formula & symmetry & case & method & remark & result \\
\hline
Pt3Cs2Fr4I6Cl12 & P6_3mc, #186 & - & ML-r2SCAN+rVV10 & - & mean electron effective mass 1.21 electron masses \\
Pt4Ni3Mn & P4/nmm, #129 & - & ML-PBEsol & - & predicted band gap 0.00 eV \\
H-terminated diamond (100)/ErH2 interface & - & - & ML-r²SCAN & - & interface energy 1.45 J/m² \\
CdErCsTe3 & Cmcm, #63 & Er-site Zn & ML-HSE06 & further charges may be stable; 4f levels left out & transition level above valence band (0/-1) 0.29 eV \\